Learned estimates of DFT results for materials that may not exist.

Task: estimate the ML-r2SCAN+rVV10 result for monoclinic Sr3PtNTe in P21/m.
Answer: interband part of Im ε(ω) at a photon energy of 3 eV 6.0

Q: What does ML-r2SCAN+rVV10 give for CuSe in C2/m?
A: The interband part of Im ε(ω) at a photon energy of 3 eV is 3.3.